Machine-learning estimates, not calculations

When cubic triiron aluminide (100) deposited on orthorhombic tungsten ditelluride (001) is calculated with surrogate r2SCAN+rVV10, the separation work is 1.24 J m-2.
When cubic iridium (110) deposited on cubic vanadium (100) is calculated with surrogate r2SCAN+rVV10, the separation work is 6.29 J m-2.
We ran surrogate r2SCAN+rVV10 on tetragonal protactinium (110) deposited on tetragonal CuMnAs (100) and found that its separation work is 3.05 J m-2.
We ran surrogate r2SCAN+rVV10 on monoclinic titanium monoxide (001) deposited on cubic zirconia (110) (remark: this method failed a lab check: work of separation) and found that its separation work is 2.6 J m-2.
When hexagonal Ti₂GaC (0001) deposited on tetragonal calcium hydride bromide (001) is calculated with surrogate r2SCAN+rVV10 (remark: this method failed a lab check: work of separation), the separation work is 0.65 J m-2.
When hexagonal chromium antimonide (101̄0) deposited on cubic SrPd₂ (100) is calculated with surrogate r2SCAN+rVV10, the separation work is 1.93 J m-2.
We ran surrogate r2SCAN+rVV10 on cubic platinum (100) deposited on hexagonal Zr₃Al₃C₅ (0001) and found that its separation work is 4.82 J m-2.
When Fd-3m HfMo2(110) on P6/mmm NdGa2(0001) is calculated with surrogate r2SCAN+rVV10, the separation work is 3.71 J m-2.
When the interface between barium (110) and tantalum disilicide (112̄1) (C40 structure) is calculated with surrogate r2SCAN+rVV10 (remark: this method has passed no lab check, and failed one on pairs that react), the ideal work of separation (W_sep) is 1.85 J m-2.
When I-42d ZnSiAs2(110) on F-43m ScPtSb(110) is calculated with surrogate r2SCAN+rVV10, the separation work is 1.41 J m-2.
When hexagonal Ti₂AlC (0001) deposited on orthorhombic yttrium orthoaluminate (110) is calculated with surrogate r2SCAN+rVV10 (remark: this method failed a lab check: work of separation), the separation work is 2.46 J m-2.
We ran surrogate r2SCAN+rVV10 on cubic dysprosium dihydride (111) deposited on orthorhombic palladium monogermanide (111) and found that its separation work is 2.15 J m-2.
When rhombohedral yttrium oxyfluoride (0001) deposited on orthorhombic indium(I) bromide (010) is calculated with surrogate r2SCAN+rVV10, the separation work is 0.26 J m-2.
When monoclinic Ni₃Sn₄ (001) deposited on cubic terbium arsenide (100) is calculated with surrogate r2SCAN+rVV10, the separation work is 1.33 J m-2.
When orthorhombic Hf₃AlN (010) deposited on hexagonal Ti₂GaN (0001) is calculated with surrogate r2SCAN+rVV10, the separation work is 3.96 J m-2.
When La(001) on TiO2(110) (rutile structure) is calculated with surrogate r2SCAN+rVV10 (remark: this method failed a lab check: a work of adhesion's change between two substrates), the ideal work of separation (W_sep) is 2.45 J m-2.